Machine-learning estimates, not calculations

Crystal & Functional & Remark & Interface separation energy [J m⁻²] \\
\hline
orthorhombic CaAg(001)/cubic VN(100) junction & ML-r2SCAN+rVV10 & - & 1.43 \\
cubic Ta(110)/orthorhombic RbO(001) junction & ML-r2SCAN+rVV10 & this method failed a lab check: work of separation & 0.38 \\
tetragonal Cr$_5$B$_3$(001)/tetragonal Cu$_2$ZnGeSe$_4$(001) junction & ML-r2SCAN+rVV10 & this method failed a lab check: work of separation & 3.39 \\
R-3c NdAlO3(01-12) on P21/c TaON(100) & ML-r2SCAN+rVV10 & - & 2.26 \\
rhombohedral Al$_2$O$_3$(0001)/trigonal GeO$_2$(10$\bar{1}$1) junction & ML-r2SCAN+rVV10 & - & 1.64 \\
hexagonal Ti$_2$InN(0001)/cubic Ag(111) junction & ML-r2SCAN+rVV10 & - & 3.36 \\
hexagonal YB$_2$(11$\bar{2}$0)/hexagonal ZrTe(10$\bar{1}$0) junction & ML-r2SCAN+rVV10 & - & 1.23 \\
tetragonal TaRu(101)/tetragonal AgAlTe$_2$(101) junction & ML-r2SCAN+rVV10 & this method failed a lab check: work of separation & 1.94 \\